Machine-learning estimates, not calculations

Formula, Theory, Remark, Work of separation [J/m²]
tetragonal CuAl2 (110) grown on monoclinic Pt3Si (110), ML-predicted r2SCAN+rVV10, -, 3.64
P-6m2 WC(10-10) on I-42m Cu2CdGeTe4(110), ML-predicted r2SCAN+rVV10, this method failed a lab check: work of separation, 1.38
tetragonal PdHg (110) grown on orthorhombic Cu3Ge (001), ML-predicted r2SCAN+rVV10, -, 1.99
cubic ZrC (100) grown on rhombohedral Y6WO12 (01-12), ML-predicted r2SCAN+rVV10, this method failed a lab check: work of separation, 1.29
tetragonal ZrO2 (100) grown on rhombohedral CsICl2 (10-11), ML-predicted r2SCAN+rVV10, -, 0.77
cubic MgTe2 (110) grown on rhombohedral B (11-20), ML-predicted r2SCAN+rVV10, -, 1.8
cubic LiZn (100) grown on trigonal IrGe4 (10-11), ML-predicted r2SCAN+rVV10, -, 1.81
orthorhombic CaAg (010) grown on cubic PbSe (110), ML-predicted r2SCAN+rVV10, this method failed a lab check: work of separation, 1.02
tetragonal MoO2 (100) grown on cubic TbHg (110), ML-predicted r2SCAN+rVV10, -, 2.66
trigonal MgI2 (0001) grown on tetragonal Ba2OTe (001), ML-predicted r2SCAN+rVV10, -, 0.22
Sb (0001) on a C (110) (diamond type) substrate, ML-predicted r2SCAN+rVV10, this method failed its lab check, 1.81
tetragonal WB (001) grown on fcc Au (100), ML-predicted r2SCAN+rVV10, -, 2.71
Pm-3m YAg(111) on Fm-3m Pd(111), ML-predicted r2SCAN+rVV10, -, 3.87
Pm-3m RbGeI3(100) on F-43m CdS(100), ML-predicted r2SCAN+rVV10, -, 0.38
cubic CoSi (100) grown on rock-salt ThP (100), ML-predicted r2SCAN+rVV10, -, 2.1
P63/mmc Sm(0001) on I-42d AgGaTe2(110), ML-predicted r2SCAN+rVV10, this method failed a lab check: work of separation, 1.82
hexagonal Hf (10-11) grown on trigonal PtSe2 (0001), ML-predicted r2SCAN+rVV10, -, 2.39
Au (001) on a SiO2 (111) (α-cristobalite type) substrate, ML-predicted r2SCAN+rVV10, this method failed a lab check: a work of adhesion's change between two substrates, 0.68
L21 Co2MnAl (111) grown on cubic NiAl (110), ML-predicted r2SCAN+rVV10, -, 3.69
L12 CuAu3 (100) grown on orthorhombic YSi (111), ML-predicted r2SCAN+rVV10, -, 2.69
La (001) on a caesium chloride-structured RuSi (110) substrate, ML-predicted r2SCAN+rVV10, "this method has passed no lab check, and failed one on pairs that react", 2.54
R-3c InBO3(10-14) on Pbca HfO2(010), ML-predicted r2SCAN+rVV10, -, 1.92
hexagonal Mo2GaC (0001) grown on tetragonal TaMoN (001), ML-predicted r2SCAN+rVV10, -, 3.03
hexagonal YCu5 (11-21) grown on tetragonal CuAl2 (110), ML-predicted r2SCAN+rVV10, -, 2.88
Cmcm ZrGe2(021) on Pnma Ni2Si(101), ML-predicted r2SCAN+rVV10, -, 2.74
hexagonal Hf (10-11) grown on cubic TiC (100), ML-predicted r2SCAN+rVV10, -, 3.86
cubic SrTiO3 (100) grown on cubic AlP (100), ML-predicted r2SCAN+rVV10, -, 1.87
orthorhombic Ti6Ge5 (110) grown on hexagonal Re (10-11), ML-predicted r2SCAN+rVV10, -, 5.03
fcc Co (111) grown on tetragonal MoO2 (001), ML-predicted r2SCAN+rVV10, -, 2.16
P63/mmc Be(0001) on R-3m Ba3Nb2O8(01-12), ML-predicted r2SCAN+rVV10, this method failed a lab check: work of separation, 0.75
Fm-3m Th(110) on I4/mcm CuAl2(211), ML-predicted r2SCAN+rVV10, -, 2.62
orthorhombic W2C (101) grown on hexagonal Ru (10-10), ML-predicted r2SCAN+rVV10, -, 5.12